Estimated by a model fitted to DFT

We ran ML-estimated HSE06 on a complex of a F_O substitution and a Nb_Al substitution in α-Al2O3 and found that its fixed-charge binding energy (q = 0) is 0.91 eV.
When a nearest-neighbor pair of a Sc_Hf substitution and nitrogen substituting for oxygen in baddeleyite-type HfO2 is calculated with ML-predicted HSE06, the energy released by the reaction N_O(+4) + Sc_Hf(0) → N_O–Sc_Hf(+4) is 1.66 eV.
When a missing Ga atom paired with a Co_i interstitial in β-Ga2O3 is calculated with ML-HSE06, the pair binding energy at total charge +2 is 2.4 eV.
When As occupying one Ga site paired with Cl substituting for N at nearest-neighbour distance in wurtzite GaN is calculated with estimated HSE06, the neutral binding energy is 1.16 eV.